# Values estimated by a neural network for real and hypothetical materials (not simulated directly)

With ML-r2SCAN meta-GGA, we obtain for orthorhombic LaPd [Pnma, #62] a shear modulus of 17.3 GPa.
With ML-r²SCAN+rVV10, we obtain for monoclinic Co2O2(TeO3) [C2/c, #15] a shear modulus of 53 GPa.
With ML-r²SCAN+rVV10, we obtain for rhombohedral Hf2TaCl [R-3m, #166] a shear modulus of 33.5 GPa.
Calculations on MnRuPdPt [P4mm] with ML-r2SCAN meta-GGA yield a shear modulus of 97 GPa.
Calculations on InSn2Sb [Pmmn] with ML-r²SCAN+rVV10 yield a shear modulus of 25.9 GPa.
Calculations on tetragonal ScMnCuSi2 [I-4m2, #119] with ML-r2SCAN meta-GGA yield a shear modulus of 71 GPa.
With ML-r²SCAN+rVV10, we obtain for LaPdYTe3 [P21/m] a shear modulus of 23.1 GPa.
Calculations on orthorhombic Cs2MgBi3Te6 [Pmmm, #47] with ML-r²SCAN+rVV10 yield a shear modulus of 14.6 GPa.
With ML-r²SCAN+rVV10, we obtain for orthorhombic Ca5O3S2 [Immm, #71] a shear modulus of 55 GPa.
Calculations on K2WO4 [Pnma] with ML-r²SCAN+rVV10 yield a shear modulus of 13.2 GPa.
Calculations on WPdTeSe3 [C2] with ML-r²SCAN+rVV10 yield a shear modulus of 17.9 GPa.
Calculations on triclinic Ba14Sr2In4GaNi2P5 [P1, #1] with ML-r2SCAN meta-GGA yield a shear modulus of 12.2 GPa.
With ML-r2SCAN meta-GGA, we obtain for orthorhombic Al3CuNi10Mo3Ir [Imma, #74] a shear modulus of 101 GPa.
Calculations on Li4SiO4 [Cmcm] with ML-r2SCAN meta-GGA yield a shear modulus of 60 GPa.
Calculations on tetragonal TlNd4Te3 [I4/mmm, #139] with ML-r²SCAN+rVV10 yield a shear modulus of 32.1 GPa.
With ML-r2SCAN meta-GGA, we obtain for trigonal La6Y3In3O2 [P31m, #157] a shear modulus of 30.2 GPa.